orthorhombic ZnGeN2(100) on top of L-Mg2NF(001), fit 3; ML-r2SCAN+rVV10 (remark: this method failed a lab check); work of interfacial separation: 2.32 J/m2
Fm-3m Mg2Si(111) on I-42d CuInS2(101); ML-r2SCAN+rVV10 (remark: this method failed a lab check); work of interfacial separation: 0.93 J/m2